{"compound": "monoclinic ordered Cd0.5Zn0.5Br2", "space_group": "C2/m", "method": "ML-r²SCAN+rVV10 shifted to the HSE06 gap", "double refraction for 589 nm light": 0.056}
{"compound": "triclinic Lu2W2O9", "space_group": "P-1", "method": "ML-r²SCAN shifted to the HSE06 gap", "double refraction for 589 nm light": 0.128}
{"compound": "Cs2GaBTe5", "space_group": "P-1", "method": "ML-r²SCAN shifted to the HSE06 gap", "double refraction for 589 nm light": 0.85}
{"compound": "rhombohedral SrSn(CO3)2", "space_group": "R-3", "method": "ML-r²SCAN shifted to the HSE06 gap", "double refraction for 589 nm light": 0.234}
{"compound": "monoclinic Rb2Tl2GeO4", "space_group": "P2_1/m", "method": "ML-r²SCAN+rVV10 shifted to the HSE06 gap", "double refraction for 589 nm light": 0.099}
{"compound": "tetragonal ordered Na0.5K0.5AgF4", "space_group": "I422", "method": "ML-r²SCAN shifted to the HSE06 gap", "double refraction for 589 nm light": 0.159}
{"compound": "hexagonal RaHgS2", "space_group": "P6_3/mmc", "method": "ML-r²SCAN+rVV10 shifted to the HSE06 gap", "double refraction for 589 nm light": 0.45}
{"compound": "rhombohedral Nb3AsV6O24", "space_group": "R3", "method": "ML-r²SCAN shifted to the HSE06 gap", "double refraction for 589 nm light": 0.031}
{"compound": "Li10Fe3Hg2Ge3O16", "space_group": "Pmn21", "method": "ML-r²SCAN+U shifted to the HSE06 gap", "double refraction for 589 nm light": 0.135}
{"compound": "triclinic C16F17N3O4", "space_group": "P-1", "method": "ML-r²SCAN+rVV10 shifted to the HSE06 gap", "double refraction for 589 nm light": 0.50}
{"compound": "TlCa2O3F", "space_group": "P4/nmm", "method": "ML-r²SCAN shifted to the HSE06 gap", "double refraction for 589 nm light": 0.072}
{"compound": "orthorhombic RaIn2Te2Se2", "space_group": "Cccm", "method": "ML-r²SCAN+rVV10 shifted to the HSE06 gap", "double refraction for 589 nm light": 0.45}
{"compound": "monoclinic YFeScO6", "space_group": "Cc", "method": "ML-r²SCAN+U shifted to the HSE06 gap", "double refraction for 589 nm light": 0.50}
{"compound": "orthorhombic RbNa3Ca3MgCl3F9", "space_group": "Cmc2_1", "method": "ML-r²SCAN+rVV10 shifted to the HSE06 gap", "double refraction for 589 nm light": 0.0133}
{"compound": "monoclinic Cs2CeMnO4", "space_group": "P2/m", "method": "ML-r²SCAN+U shifted to the HSE06 gap", "double refraction for 589 nm light": 0.160}
{"compound": "AlSnO(TlO3)", "space_group": "Pnma", "method": "ML-r²SCAN shifted to the HSE06 gap", "double refraction for 589 nm light": 0.078}